ML estimates for known or invented materials.

When the point defect Fe_Ag in Ag1 Cs1 O1 (No. 139) (in the growth that favours it most) is calculated with ML-r2SCAN+rVV10 with HSE06 band edges (remark: further charges may be stable), the formation energy with Fermi level at valence band top (charge -1) is 6.3 eV.